Estimates from a network trained on simulations for materials that may not exist.

amorphous Ho2O3 on GaN by ML-r²SCAN with hybrid band edges (remark: a learned potential made the glass; this method failed a lab check; 4f levels left out) -> conduction band offset (CBO, the insulator minus the semiconductor) 1.23 eV
Cu2Au8Al [C2/m] by ML-r2SCAN -> unscreened plasma frequency 6.93 eV
ordered Ba₀.₅Sr₀.₅Mg₃ [Amm2] by ML-r2SCAN -> shear elastic modulus 11.6 GPa
ScGa₂ on an InAlAs₂(110) substrate by ML-r2SCAN -> interface energy per unit area 0.40 J/m^2
junction between BaTiO₃ and NaSbO₃, pseudomorphic on SrTiO₃(001) by an ML model of a dielectric-dependent hybrid + SOC (remark: this method failed a lab check) -> valence band offset ΔE_v (positive if lower in the second layer) 1.14 eV
lithium in aluminum at 550 K by ML-r2SCAN -> intergranular segregation free energy -0.22 eV
Ti2Pd on ZnSe(001) by ML-r2SCAN -> interface energy per unit area 0.16 J/m^2
Pnnm RuSb2(010) on C2/m CuNbO3(110) by ML-r²SCAN+rVV10 (remark: this method failed a lab check) -> work of separation W_sep 0.73 J/m^2
Co5Ni6Pt [Cmmm], (310) surface by ML-r2SCAN -> E_surf 2.28 J/m^2
TaS₂ on an AlGaN₂(101̄0) substrate by ML-r²SCAN with HSE06 band edges (remark: this method failed a lab check) -> barrier height Φ_Bn 1.89 eV
SnS monolayer supported on As(011̄2) by ML-r²SCAN+rVV10 with HSE06 band edges (remark: this method failed a lab check) -> barrier height Φ_Bn 1.25 eV
Ir(111) bonded to C40-type TaSi₂(0001) by ML-r²SCAN+rVV10 (remark: this method failed a lab check) -> work of separation W_sep 5.61 J/m^2
ordered In₀.₇₅Al₀.₂₅Sb [I4̄2m], Sn dopant on a Sb site, at the defect's most favorable μ limit by ML-r²SCAN+rVV10 with HSE06 band edges (remark: further charges may be stable) -> formation energy with the Fermi level at midgap 0.42 eV
ordered SiTe₀.₂₅Se₁.₇₅ [P2], Al dopant on a Si site by an ML model of the study of a defect (r²SCAN, against HSE06's band edges, with one trapped carrier's self-interaction removed) (remark: further charges may be stable) -> defect formation enthalpy at mid-gap E_F under the growth conditions most favourable to the defect 0.02 eV
Cu₂MnSnSe₃S [Cm], (112) slab, from the bulk band edges by ML-HSE06 -> E_vac − E_VBM 5.88 eV
Mg₅Tl₂In₁₂Si₅As₄P₂₀ [I4̄2m] by ML-r2SCAN -> r2SCAN-calculated ε_inf 9.7